Learned estimates of DFT results for known or invented materials (not simulated directly):

compound & symmetry & system & theory & remark & result \\
\hline
molybdenum palladium platinum nitride (Mo$_3$PdPtN) & P-31m, no. 162 & (11-21) slab & ML-r2SCAN & - & vacuum work function 4.62 eV \\
I4/mmm TiAl3(001) on P41212 TeO2(110) & - & - & ML-r²SCAN+rVV10 with HSE06 band edges & this method failed a lab check & Schottky barrier to the conduction band 1.77 eV \\